| compound | space group | case | theory | remark | result |
|---|---|---|---|---|---|
| Rh(001) coating on delafossite-structured CuAlO$_{2}$(01$\bar{1}$2) | - | - | ML-r2SCAN+rVV10 with HSE06 band edges | - | n-type barrier height 2.07 eV |
| Fm$\bar{3}$m TiN(100)/R$\bar{3}$m Ca$_{2}$PI(10$\bar{1}$4) | - | - | ML-r2SCAN+rVV10 | this method failed a lab check | work of separation per unit area 0.68 J m-2 |
| Mg$_{2}$SiO$_{5}$ | Imm2 | at 300 K | ML-r2SCAN | - | k$_{L}$ (no isotope scattering) 10.4 W m-1 K-1 |
| Zr$_{2}$YSr$_{5}$S$_{4}$N$_{2}$ | P1 | - | ML-r2SCAN+rVV10 | - | heat of formation -1.74 eV per atom |
| rhenium arsenide ReAs | Pnma | - | ML-r2SCAN | - | B$_{0}$ 202 GPa |
| SnCo$_{2}$AlHf$_{2}$C$_{8}$ | Amm2 | - | ML-r2SCAN | - | elastic shear modulus 93 GPa |
| C4H7NO5 | P212121 | - | ML-r2SCAN+rVV10 | - | estimated VBM–CBM gap 4.80 eV |
| amorphous Se$_{67}$Sb$_{22}$Te$_{11}$ | - | - | ML-r2SCAN+D3 | a learned potential made the glass | estimated electronic band gap ignoring tail states 0.98 eV |
| Ir(111) coating on rock salt-structured HfC(110) | - | - | ML-r2SCAN+rVV10 | this method failed a lab check | interface separation energy 5.10 J m-2 |
| Sr$_{0.5}$Pb$_{0.5}$HfO$_{3}$–BiLu$_{0.75}$In$_{0.25}$O$_{3}$ heterointerface, (001) orientation, at the in-plane lattice constant of LaScO$_{3}$ | - | - | an ML model of a dielectric-dependent hybrid + spin-orbit coupling | this method failed a lab check | VBO (Pb$_{0.5}$Sr$_{0.5}$HfO$_{3}$ − BiIn$_{0.25}$Lu$_{0.75}$O$_{3}$) -0.21 eV |
| amorphous Se$_{45}$Ga$_{31}$Ge$_{15}$Sb$_{9}$ | - | - | an ML model of a learned potential | - | density 4.84 g cm⁻³ |
| potassium yttrium telluride KYTe$_{2}$ | R$\bar{3}$m | - | ML-HSE06 | - | electronic contribution to the dielectric constant 5.70 |